Surrogate-model predictions.

[ML-DFT-r2SCAN] BeTeO4 [No. 57]: low-frequency dielectric constant = 9.5
[ML-r²SCAN and PBEsol+U] SrBiFeO4 [No. 11]: low-frequency dielectric constant = 12.1
[ML-r²SCAN and r²SCAN+rVV10] ordered MgS0.5Se0.5 [No. 156]: low-frequency dielectric constant = 6.50
[ML-DFT-HSE06] CuGeFeSe3 [No. 173]: low-frequency dielectric constant = 12.8
[ML-PBEsol+U] CaZnS2 [No. 156]: low-frequency dielectric constant = 11.4
[ML-DFT-r2SCAN] Ba2Pt(OH)8 [No. 14]: low-frequency dielectric constant = 8.8
[ML-DFT-r2SCAN] ordered CaHf0.5Ti0.5Te3 [No. 14]: low-frequency dielectric constant = 49.2
[ML-DFT-r2SCAN] Hf2SnO6 [No. 164]: low-frequency dielectric constant = 24.9